Neural-network predictions for materials that may not exist (not simulated directly):

Q: What does ML-r2SCAN + spin-orbit coupling give for RbAg2PSeO3 (Cm)?
A: The spin splitting ΔEVB is 1.95 meV.